Predictions of a model fitted to DFT for real and hypothetical materials

We ran an ML model of a dielectric-dependent hybrid + spin-orbit coupling on the β-In1.25Ga0.75O3/β-Ga2O3 heterojunction, (−201) orientation, at the in-plane lattice constant of β-In0.25Ga1.75O3 (remark: this method failed a lab check) and found that its conduction band offset (β-Ga2O3 relative to β-In1.25Ga0.75O3) is 0.43 eV.
We ran an ML model of a dielectric-dependent hybrid + spin-orbit coupling on the SrHf0.5Sn0.5O3/Ba0.5Sr0.5Sn0.75Ge0.25O3 heterojunction, (001) orientation, at the in-plane lattice constant of BaSnO3 (remark: this method failed a lab check) and found that its conduction band offset (Ba0.5Sr0.5Sn0.75Ge0.25O3 relative to SrHf0.5Sn0.5O3) is -3.53 eV.